Machine-learning estimates, not calculations

ML-HSE run on rutile (O2Ti), pair made of In incorporated on the Ti sublattice and a Ti-on-O antisite defect (InTi–TiO) finished: complex binding energy (neutral defects, > 0 is attractive) = 3.07 eV
estimated HSE run on cubic O3Sc2, pair made of Ga incorporated on the Sc sublattice and Mg incorporated on the Sc sublattice (GaSc–MgSc) (remark: shallow levels aren't counted) finished: (1-/3-) transition level above the valence band = 5.47 eV